Surrogate-model predictions

Cmcm InI(001) on R-3m KLaO2(0001) / ML-predicted r2SCAN+rVV10 / ideal work of separation: 0.28 J m⁻²